Crystal; Symmetry; Method; Result
Zr3Cu3C; Fd-3m; ML-r2SCAN meta-GGA; 650 nm reflectance 57.4 %
CdF6K2Sr; Fm-3m, cubic; ML-r2SCAN + SOC; linear spin-splitting coefficient of the conduction band 0.0000 eV Å